Within ML-r2SCAN meta-GGA, Zr3Pt on amorphous HfO2 (remark: a learned potential made the glass) is found to have a work of adhesion W_ad for rigid separation of 3.54 J m⁻². largely disordered NbBa on amorphous Al2O3 was studied in ML-r2SCAN meta-GGA (remark: a learned potential made the glass), where its work of adhesion W_ad for rigid separation equals 2.82 J m⁻². Within ML-r2SCAN meta-GGA, crystalline AuMo on amorphous ZrO2, with 7 interfacial O atoms per nm² (remark: a learned potential made the glass) is found to have a work of adhesion W_ad for rigid separation of 2.76 J m⁻². Within ML-r2SCAN meta-GGA, Ru3Pb on amorphous HfO2, with 7 interfacial O atoms per nm² (remark: a learned potential made the glass) is found to have a work of adhesion W_ad for rigid separation of 2.03 J m⁻². crystalline Zr3W on amorphous HfO2 was studied in ML-r2SCAN meta-GGA (remark: a learned potential made the glass), where its work of adhesion W_ad for rigid separation equals 3.71 J m⁻². AgIr on amorphous Al2O3 was studied in ML-r2SCAN meta-GGA (remark: a learned potential made the glass), where its work of adhesion W_ad for rigid separation equals 0.67 J m⁻². CrMo on amorphous HfSiO4 was studied in ML-r2SCAN meta-GGA (remark: a learned potential made the glass), where its work of adhesion W_ad for rigid separation equals 1.75 J m⁻². Within ML-r2SCAN meta-GGA, IrHf on amorphous HfO2 (remark: a learned potential made the glass) is found to have a work of adhesion W_ad for rigid separation of 3.70 J m⁻². Within ML-r2SCAN meta-GGA, MnTa on amorphous HfSiO4, with 4.5 interfacial O atoms per nm² (remark: a learned potential made the glass) is found to have a work of adhesion W_ad for rigid separation of 1.83 J m⁻². crystalline Ni3Al on amorphous Al2O3 was studied in ML-r2SCAN meta-GGA (remark: a learned potential made the glass), where its work of adhesion W_ad for rigid separation equals 1.51 J m⁻². Within ML-r2SCAN meta-GGA, BeTi on amorphous HfO2, with 4.5 interfacial O atoms per nm² (remark: a learned potential made the glass) is found to have a work of adhesion W_ad for rigid separation of 3.76 J m⁻². crystalline W3Zr on amorphous HfSiO4 was studied in ML-r2SCAN meta-GGA (remark: a learned potential made the glass), where its work of adhesion W_ad for rigid separation equals 2.49 J m⁻².